Machine-learning estimates, not calculations

[ML-estimated r²SCAN] SiC (space group F-43m), Mo migration by the vacancy mechanism, 3C, on Si's site, paired with a vacancy of Si, charge +1: migration barrier = 5.37 eV